Surrogate-model predictions

ML-estimated HSE06 predicts that the Ta_Hf substitutional defect next to one Mn atom in place of a host Hf atom in monoclinic HfO2 [P21/c] has a binding energy (positive if they attract) (Mn_Hf(0) + Ta_Hf(+1) → Mn_Hf–Ta_Hf(+1)) of 0.09 eV.
ML-predicted HSE06 gives substitutional Sb on the Si sublattice next to interstitial Na in c-Si a reaction energy gain for Sb_Si(+1) + Na_i(+1) → Sb_Si–Na_i(+2) of -0.39 eV.
ML-HSE06 predicts that the S_O-Ti_Al pair in α-Al2O3 has an equilibrium binding energy at the conduction band's bottom of 0.35 eV.
ML-estimated HSE06 predicts that the Al_Si-Zn_Si complex in beta-Si3N4 (remark: shallow levels aren't counted) has a transition level above valence band (0/-1) of 0.61 eV.
estimated HSE06 gives Se on Si's site next to interstitial K in SiGe, ordered as zinc blende (the real alloy is random) a binding energy (positive if they attract) (Fermi level at mid-gap) of 0.17 eV.
surrogate HSE06 gives Fe on Ga's site next to W on Ga's site in wurtzite GaN [P63mc] (remark: shallow levels aren't counted) a +3/+2 thermodynamic level (from VBM) of 0.91 eV.
surrogate r2SCAN predicts that vacancy-assisted S on Te sites (with V_Te) in the 0 charge state in CdTe (zinc-blende) has a long-range migration barrier of 1.58 eV.
ML-estimated HSE06 predicts that interstitial Co next to interstitial Fe in wurtzite AlN [P63mc] (remark: shallow levels aren't counted) has a +4/+3 ionization level above the VBM of 0.41 eV.
estimated HSE06 predicts that interstitial F in charge state +1 in 3C-SiC has a kinetic barrier to long-range diffusion of 2.73 eV.
ML-estimated HSE06 predicts that the 1NN complex of Be occupying one Si site with one As atom in place of a host O atom in α-quartz SiO2 has a charge-conserving binding energy for As_O(+2) + Be_Si(+1) → As_O–Be_Si(+3) of 7.26 eV.
surrogate HSE06 gives Ca at a Zr site beside C in place of one O atom in HfZrO4 [Pc] (an ordered alloy) a binding energy (positive if they attract) (C_O(+2) + Ca_Zr(-2) → C_O–Ca_Zr(0)) of 1.18 eV.
estimated HSE06 predicts that the Si_Ge-K_i pair in germanium has an association energy for Si_Ge(0) + K_i(+1) → Si_Ge–K_i(+1) of 0.03 eV.